Estimates, from a fitted model

props['CF₃H₆NSn']['ML-estimated electron affinity EA'] = '2.41 eV'